Properties predicted by machine learning for possibly hypothetical materials (not first-principles results):

1. Sn (100) on ilmenite-type ZnTiO₃ (101̄4): ML-r2SCAN+rVV10 with HSE06 band edges electron barrier 1.05 eV
2. Pb₄Al₂Zr₈MgN₄ (Pm): ML-DFT (r2SCAN) estimated band gap 0.00 eV
3. AlN (101̄0) [P6₃mc]/CaSnO₃ (001) [Pnma] stack: ML-r2SCAN+rVV10 with HSE06 band edges valence offset (film less substrate) 1.48 eV
4. HfBaGeSe₇ (P2₁2₁2): ML-DFT (r2SCAN) electronic permittivity 7.65
5. junction between InₓGa₁₋ₓAs (x = 0.375) and CdS (substrate: InAs₀.₀₆₂₅P₀.₉₃₇₅(001)): ML-HSE06 + SOC (remark: this method failed a lab check) electron barrier from the first layer into the second 0.08 eV
6. junction between In₀.₄₃₇₅Al₀.₅₆₂₅As₀.₈₇₅P₀.₁₂₅ and Zn₀.₃₁₂₅Cd₀.₅₆₂₅Mg₀.₁₂₅S (substrate: InP(001)): ML-HSE06 + SOC (remark: this method failed a lab check) electron barrier from the first layer into the second -0.36 eV
7. YAgTe2 (P21/c), Ag on Y's site, in the growth that favours it most: ML-r2SCAN with HSE06 band edges (remark: further charges may be stable) formation energy with Fermi level in mid gap 0.50 eV
8. YCaSi₄N₇ (P6₃mc), T = 300 K: ML-DFT (r2SCAN) isotopically pure lattice thermal conductivity 9.6 W/(m K)